Surrogate-model predictions

{"compound": "wurtzite AlN", "space_group": "P63mc", "system": "Cl on N's site next to S on N's site", "method": "surrogate HSE06", "binding energy of the complex for Cl_N⁰ + S_N¹⁺ -> (Cl_N-S_N)¹⁺ (energy released on pairing) [eV]": 0.18}
{"compound": "beta-Ga2O3", "space_group": "C2/m", "system": "Ba on Ga's site next to In on Ga's site", "method": "ML-estimated HSE06", "binding energy of the complex for Ba_Ga¹⁺ + In_Ga⁰ -> (Ba_Ga-In_Ga)¹⁺ (energy released on pairing) [eV]": 0.08}
{"compound": "4H-SiC", "system": "S–Cl defect pair (S_C–Cl_i)", "method": "ML-estimated HSE06", "remark": "shallow levels aren't counted", "acceptor ionization energy (0/1-) [eV]": 2.91}
{"compound": "monoclinic HfZrO4", "space_group": "Pc", "system": "La–Mg defect pair (LaZr–MgZr), ordered arrangement of the alloy atoms", "method": "ML-estimated HSE06", "binding energy of the complex for n-type limit, E_F = E_c (energy released on pairing) [eV]": -0.16}
{"compound": "C", "space_group": "Fd-3m", "system": "Bi on C's site next to O on C's site", "method": "surrogate HSE06", "remark": "shallow levels aren't counted", "donor ionization energy (1+/0) [eV]": 2.73}
{"compound": "monoclinic HfO2", "system": "K–Ta defect pair (KHf–TaHf)", "method": "ML-HSE06", "binding energy of the complex for n-type limit, E_F = E_c (energy released on pairing) [eV]": -0.26}
{"compound": "corundum (Al2O3)", "system": "Ge–Fe defect pair (Ge_Al–Fe_i)", "method": "ML-predicted HSE06", "binding energy of the complex for Ge_Al¹⁺ + Fe_i³⁺ -> (Ge_Al-Fe_i)⁴⁺ (energy released on pairing) [eV]": -1.42}
{"compound": "zinc-blende SiGe", "space_group": "F-43m", "system": "interstitial N next to interstitial O, an ordered alloy", "method": "estimated HSE06", "binding energy of the complex for N_i⁰ + O_i⁰ -> (N_i-O_i)⁰ (energy released on pairing) [eV]": 0.83}
{"compound": "monoclinic ZrO2", "space_group": "P2_1/c", "system": "migration of the Pd interstitial, monoclinic, q = +1", "method": "estimated HSE06", "migration barrier [eV]": 2.74}
{"compound": "hexagonal GaN", "space_group": "P6_3mc", "system": "migration of the Ni interstitial, wurtzite, q = +1", "method": "estimated r²SCAN", "migration barrier [eV]": 0.88}
{"compound": "cubic BAs", "space_group": "F-43m", "system": "B-vacancy-assisted migration of B-site Lu, zinc-blende, q = +1", "method": "ML-estimated r²SCAN", "migration barrier [eV]": 4.16}
{"compound": "diamond cubic Si", "system": "Au–Na defect pair (AuSi–NaSi)", "method": "surrogate HSE06", "binding energy of the complex for neutral defects (energy released on pairing) [eV]": 2.19}
{"compound": "2H-MoS2", "system": "N–Te defect pair (NS–TeS)", "method": "ML-estimated HSE06", "binding energy of the complex for neutral defects (energy released on pairing) [eV]": 0.2}
{"compound": "InGaZnO4", "space_group": "P2/m", "system": "Ca on Ga's site next to Hf on Zn's site, an ordered alloy", "method": "ML-predicted HSE06", "remark": "shallow levels aren't counted", "(2+/1+) thermodynamic transition level below the conduction band edge [eV]": 2.98}
{"compound": "cubic ZnTe", "space_group": "F-43m", "system": "migration of the W interstitial, zinc-blende, q = +1", "method": "ML-r²SCAN", "migration barrier [eV]": 1.1}
{"compound": "cubic Y2O3", "space_group": "Ia-3", "system": "Cd–Zn defect pair (CdY–ZnY)", "method": "ML-HSE06", "binding energy of the complex for Cd_Y¹⁺ + Zn_Y¹⁺ -> (Cd_Y-Zn_Y)²⁺ (energy released on pairing) [eV]": 0.73}
{"compound": "Si2N2O", "space_group": "Cmc21", "system": "La on Si's site next to a vacancy of O", "method": "ML-estimated HSE06", "binding energy of the complex for p-type limit, E_F = E_v (energy released on pairing) [eV]": 2.3}
{"compound": "h-BN", "space_group": "P6_3/mmc", "system": "Ba–Mg defect pair (BaB–MgB)", "method": "estimated HSE06", "binding energy of the complex for p-type limit, E_F = E_v (energy released on pairing) [eV]": 1.79}
{"compound": "cubic GaP", "space_group": "F-43m", "system": "P-vacancy-assisted migration of P-site O, zinc-blende, q = -2", "method": "ML-HSE06", "migration barrier [eV]": 2.89}
{"compound": "tetragonal GeO2", "space_group": "P4_2/mnm", "system": "migration of the Co interstitial, rutile, q = +1", "method": "surrogate HSE06", "migration barrier [eV]": 0.55}